Estimates for ideal, clean interfaces

film of hexagonal Ta2GaC(0001) on cubic HoMg(100); ML-r2SCAN+rVV10; ideal work of separation: 3.22 J/m^2
P-3m1 TiSe2(0001) on Fd-3m HfW2(111); ML-r2SCAN+rVV10; ideal work of separation: 2.56 J/m^2
I41md NbP(001) on P-3m1 Sc2C(0001); ML-r2SCAN+rVV10; ideal work of separation: 2.92 J/m^2
P63/mmc Ti3AlC2(0001) on P-3m1 SrZn2P2(10-11); ML-r2SCAN+rVV10 (remark: this method failed a lab check: work of separation); ideal work of separation: 2.21 J/m^2